crystal	space group	method	result
CoMoNi2O6	Cc, monoclinic	ML-r²SCAN+U	first-order pressure coefficient of the electronic gap -16 meV/GPa
La2P3Si	Pmm2, orthorhombic	ML-DFT-r2SCAN	Im ε_inter at ħω = 1 eV 10.4
Ag2KS4Ta	Ama2, orthorhombic	ML-r²SCAN shifted to the HSE06 gap	refractive index along the c axis at 589 nm 2.43
Ca4O11Sc4	Pm, monoclinic	ML-DFT-r2SCAN	electron DOS effective mass 3.5 m_0